At the ML-HSE06 hybrid DFT level, P on C's site in Sc2CF2 (space group P-3m1) (remark: further charges may be stable) shows a donor level (+1/0) above E_v of 1.83 eV.

At the ML-DD-RSH-CAM level, Tb substituting for In in ordered AgInS0.5Se1.5 (space group C2, #5) (remark: further charges may be stable; 4f levels left out) shows a donor level (+1/0) above E_v of 0.09 eV.

At the ML-r2SCAN+rVV10 with HSE06 band edges level, a native S interstitial in ErKS2 (space group R-3m, #166) (remark: further charges may be stable; 4f levels left out) shows a donor level (+1/0) above E_v of 0.46 eV.

According to ML-DD-RSH-CAM, Se on the As site in As4Se8Sn (space group F-43m, #216) (remark: further charges may be stable) has a donor level (+1/0) above E_v of 0.66 eV.

According to ML-r2SCAN with HSE06 band edges, N on the C site in C2H6N8O4 (space group P-1, #2) (remark: further charges may be stable) has a donor level (+1/0) above E_v of 1.27 eV.

According to ML-r2SCAN with HSE06 band edges, Ag on the Si site in Ag2BaSeSiTe3 (space group Cm, #8) (remark: further charges may be stable) has a donor level (+1/0) above E_v of 0.01 eV.

According to ML-r2SCAN+rVV10 with HSE06 band edges, an interstitial H atom in Cd2HgSeTe2 (space group Cmc21, #36) (remark: further charges may be stable) has a donor level (+1/0) above E_v of 0.99 eV.

At the ML-r2SCAN+rVV10 with HSE06 band edges level, interstitial B in Hf3BMo3H6N11 (space group P-1) (remark: further charges may be stable) shows a donor level (+1/0) above E_v of 1.23 eV.